ML-r2SCAN meta-GGA predicts that a (100)-oriented CsRbTe3 surface [Cmc21, no. 36] has an IP of 4.32 eV. ML-r2SCAN with HSE06's shift predicts that glassy InGeSbTe (atomic ratio In:Ge:Sb:Te = 19:46:11:24) (remark: a learned potential made the glass; this method failed a lab check) has a predicted Tauc optical gap of 0.27 eV. an ML model of the study of a defect (r2SCAN, against HSE06's band edges) gives P_Si in CuHgSbSe4Si [I-4, no. 82] (remark: further charges may be stable) an E_f(defect) at EF = (EV + EC)/2 for the most favorable chemical potentials of 0.93 eV. ML-r2SCAN meta-GGA predicts that Mn2Pt6B [Fm-3m] has a predicted E_gap of 0.00 eV. ML-r2SCAN meta-GGA predicts that a (001)-oriented LaPoSi surface [P4/nmm, no. 129] has a workfunction of 4.86 eV. ML-r2SCAN+rVV10 gives amorphous Sn19S81 (remark: a learned potential made the glass) an E_form of -0.12 eV/atom. ML-r2SCAN+D3 predicts that amorphous As28Si8Se64 (remark: a learned potential made the glass) has an E_form of -0.11 eV/atom. ML-r2SCAN meta-GGA gives In9Li2Mo6 [P-62m, no. 189] a G-modulus of 45.7 GPa. ML-HSE06 hybrid DFT predicts that GaI6O18Rb2 [P6/mmm, no. 191] has a predicted E_gap of 0.00 eV. an ML model of a learned potential predicts that glassy SiAsTeSe (atomic ratio Si:As:Te:Se = 50:14:27:9) has a density of 3.90 g/cm³. ML-r2SCAN+rVV10 with HSE06 band edges gives monolayer PdS2 on ZrSiTe (remark: this method failed a lab check) an Ec − EF at the interface of 0.93 eV. ML-HSE06 hybrid DFT gives Ba2GaMg3 [R-3m, no. 166] a predicted E_gap of 0.00 eV.